However they are worded, all statements below give machine-learned estimates of the named method's results, not calculations or measurements. Some random noise has been added.

If ML-predicted HSE06 is used for an adsorbed O atom and an adsorbed Li atom in adjacent positions in the monolayer WS2 lattice, the resulting binding energy (neutral pair relative to its separate neutral parts, positive if bound) is 2.1 eV.
For the NiAl(110)/WSi2(001) (molybdenum disilicide structure) interface with N at 0.14 monolayer coverage (remark: not checked against measurements), the film-substrate work of separation (including relaxation, with the impurity remaining on the surface where it is more stable) at the ML-predicted r2SCAN level of theory is 2.2 J/m2.
Entry for the Na interstitial adjacent to Cr at a site normally held by Si in SiGe, ordered as zinc blende (the real alloy is random): ML-predicted HSE06 binding energy (separated minus paired, all defects neutral) = 1.2 eV.
The best-site segregation energy for an extra C atom between lattice sites where amorphous Ta0.9Nb0.1O2.5 meets Si(001) (remark: an idealized interface; a learned potential made the glass), according to ML-predicted r2SCAN, is -0.4 eV.
The short answer is that the ML-predicted r2SCAN segregation energy (energy change on moving the dopant from inside the semiconductor to its most stable interface site) for interstitial Cr where Pt2Si meets Si(110) (remark: an idealized interface) is -0.9 eV.
Modelling a complex of the C_Si substitutional defect and Al on a host lattice site at nearest-neighbour separation in Si with ML-predicted HSE06, one finds that the binding energy (drop in energy from two distant neutral defects to one neutral pair) is 0.75 eV.
Turning to the Cu(001)/α-MoB-type MoB(112) interface after the addition of 0.85 ML of H (remark: not checked against measurements), the ML-predicted r2SCAN relaxed work of separation (cost per unit area of detaching the film, with the impurity on the more favourable face) amounts to 1.3 J/m².
Next is an overlayer of Cr(110) on TaN(10-10) (tungsten carbide structure) with S impurities at 1.1e15 cm⁻² at the buried interface (remark: this method has passed no lab check, and failed one on pairs that react), where ML-predicted r2SCAN+rVV10 puts the relaxed adhesion energy (work per area to split the interface, minimized over which surface keeps the impurity) at 0.5 J/m².
For the Fe_i defect located at the Si(110)/Ir2Si boundary (remark: an idealized interface), ML-predicted r2SCAN gives the interfacial segregation energy as about -1.5 eV.
Modelling an extra N atom between lattice sites at the Si(110) face beneath a layer of Pd2Ga (remark: an idealized interface) with ML-predicted r2SCAN, one finds that the interfacial segregation energy is -1.12 eV.
If you need the defect-pair binding energy (all species neutral, positive for attraction) for the 1NN complex of Ni on the Si sublattice with the La-on-Ge substitution in SiGe, ordered as zinc blende (the real alloy is random), ML-predicted HSE06 gives 2.08 eV.
Turning to the 1NN complex of H on the As sublattice with Au on the Ga sublattice in GaAs, the ML-predicted HSE06 pair binding strength (energy by which the neutral pair lies below its separate neutral constituents) amounts to 1.4 eV.
The stepwise interstitial binding energy for a single Mn interstitial held at a vacancy with one S on neighbouring lattice sites in silicon (remark: all defects neutral), according to ML-predicted HSE06, is about 2.9 eV.
The predicted neutral-pair binding energy (positive when the pair is more stable than its separate neutral parts) for SiGe with one Mn atom in place of a host Si atom sitting right next to Al occupying one Si site, using ML-predicted HSE06, is 0.6 eV.
The value we adopt for the ML-predicted r2SCAN+rVV10 work of separation (relaxed, with the impurity staying on whichever surface gives the lower energy) of the Au(001)/rhenium diboride-type ReB2(10-10) boundary decorated with Mg impurities at 1.4e15 cm⁻² (remark: this method has passed no lab check, and failed one on pairs that react) is about 2.7 J/m².
ML-predicted HSE06 binding energy (separated minus paired, all defects neutral) for wurtzite AlN with the Al_i defect sitting right next to substitutional O on the N site: 0.1 eV.
